crystal & symmetry & case & method & remark & result \\
\hline
monolayer GaS on Fe(110) & - & - & ML-r2SCAN+rVV10 & - & unrelaxed work of separation 1.14 J/m² \\
monoclinic Al2S7SnSr2 & P2_1/m & (100) face & ML-r2SCAN+rVV10 & - & ionization energy 5.71 eV \\
orthorhombic AuBa6Pd2 & Pnnm & - & ML-r²SCAN & - & predicted band gap 0.00 eV \\
hexagonal Au2BePt2 & P6_3/mmc & (10-10) face & ML-r²SCAN & - & adsorption energy of H by r2SCAN -0.45 eV \\
orthorhombic CsF4Rh & Pmm2 & - & ML-r2SCAN+U and HSE06 & - & electronic permittivity 2.67 \\
TiSnO4 & Cmmm & (010) surface, from the bulk band edges & ML-r²SCAN & - & ionization energy 7.60 eV \\
TiRu in contact with zinc oxide (0001) & - & - & ML-r2SCAN with HSE06 band edges & this method failed a lab check & electron barrier -0.70 eV \\
Si-Ti-Zr-Al-O glass (cation ratio Si:Ti:Zr:Al = 42:25:21:12) & - & - & ML-r2SCAN with HSE06's shift & a learned potential made the glass; this method failed a lab check & predicted Tauc gap 4.55 eV \\